Machine-learning estimates, not calculations

Compound, Theory, Remark, Work of separation [J/m²]
I4/m Ti5Se4(110) on P63/mmc ScTe(10-11), estimated r2SCAN+rVV10, -, 0.9
Re(0001) on Ca-ended CaZrO3(010) (orthorhombic perovskite structure), estimated r2SCAN+rVV10, this method failed a lab check: a work of adhesion's change between two substrates, 1.1
R-3m Ti8C5(01-12) covered by P3_121 IrGe4(10-11), estimated r2SCAN+rVV10, -, 2.9
Fm-3m LaH2(111) covered by P6_3/mmc Nb4AlC3(0001), estimated r2SCAN+rVV10, -, 2.2
Fm-3m Co(110) covered by Im-3m Li(100), estimated r2SCAN+rVV10, -, 2.4
Pm-3m TbMg(110) on I-4 Ni3P(100), estimated r2SCAN+rVV10, -, 3.3
P4/mmm FePt(101) on Fd-3m SrPd2(111), estimated r2SCAN+rVV10, -, 2.4
Pm-3m TlBr(110) covered by I4_1/amd Sn(110), estimated r2SCAN+rVV10, this method failed a lab check: work of separation, 0.4
Pm-3m ThTe(110) on I4/mmm TiAl3(112), estimated r2SCAN+rVV10, -, 2
R-3m KLaO2(10-14) on Fd-3m C(100), estimated r2SCAN+rVV10, -, 2.1
Pn-3m SiC2N4(100) covered by Fm-3m ZrC(100), estimated r2SCAN+rVV10, this method failed a lab check: work of separation, 1.1
P6_3/mmc PdTe(10-10) covered by Cmcm CaTi2O4(001), estimated r2SCAN+rVV10, -, 1.9